crystal; symmetry; method; 400–700 nm absorption cross section per volume of a sphere in water in the small-particle limit [μm²/μm³]
CuCo2S4; Fd-3m; ML-r2SCAN; 15.4
orthorhombic Ta6VPt; No. 65; ML-r2SCAN; 13.6
hexagonal Y8Te; No. 189; ML-r2SCAN; 19.2
ScNiIrAg; P21/m; ML-r2SCAN; 13.0
tetragonal YPt2Si2; No. 139; ML-r2SCAN; 21.8
orthorhombic Sc6SnSb2; No. 51; ML-r2SCAN; 16.2
hexagonal Sc2VNi6; No. 191; ML-r2SCAN; 11.8
GdYZr2Al4Zn6; C2/c; ML-r2SCAN; 12.8
orthorhombic Lu5MgPd6; No. 71; ML-r2SCAN; 36.3
Cu4IrB2Te; I4/mcm; ML-r2SCAN; 15.0
cubic Sr5Ga10B6As4; No. 227; ML-r2SCAN; 11.3
tetragonal Hf2RuGa2; No. 127; ML-r2SCAN; 11.2
tetragonal YSc30Fe7Ru36; No. 127; ML-r2SCAN; 13.0
YPt8Ge2; C2/m; ML-r2SCAN; 15.0
BaCu2Se3; P21/m; ML-r2SCAN; 18.7
tetragonal La2AuCu4Ge3; No. 115; ML-r2SCAN; 19.1
La3AuIn; C2/m; ML-r2SCAN; 21.1
tetragonal Hg4GaZn2; No. 139; ML-r2SCAN; 7.82
SnMg3Pd2; Pmc21; ML-r2SCAN; 18.1
triclinic Rh2CuZn8; No. 2; ML-r2SCAN; 17.6
monoclinic Y2Mn2AlGe3; No. 8; ML-r2SCAN; 12.8
orthorhombic Ti7Mn5VCo15Cu12; No. 63; ML-r2SCAN; 10.2
orthorhombic Ca4SnGa3; No. 25; ML-r2SCAN; 20.2
ZrZn2; Amm2; ML-r2SCAN; 17.5